# Learned estimates of DFT results for possibly hypothetical materials

| Crystal | Method | Remark | Electron Schottky barrier [eV] |
|---|---|---|---|
| Nb3Ge/GaN(0001) contact | ML-r²SCAN with HSE06 band edges | this method failed a lab check | 0.72 |
| MgAg/3C-SiC(001) contact | ML-r²SCAN with HSE06 band edges | this method failed a lab check | 0.48 |
| Er5Si3 on Si(110), with segregated Se | ML-r²SCAN with HSE06 band edges | this method failed a lab check; 4f levels left out | 0.34 |
| SrVO3 on GaAs(001) | ML-r²SCAN with HSE06 band edges | this method failed a lab check | 0.80 |
| Pt2Sn3/Si(111) contact | ML-r²SCAN with HSE06 band edges | this method failed a lab check | 0.72 |
| Y2In/CdSe(000-1) contact | ML-r²SCAN with HSE06 band edges | this method failed a lab check | -0.29 |
| TaV2/SiGe(110) contact | ML-r²SCAN with HSE06 band edges | this method failed a lab check | 0.62 |
| NbRh3/BP(110) contact | ML-r²SCAN with HSE06 band edges | this method failed a lab check | 1.35 |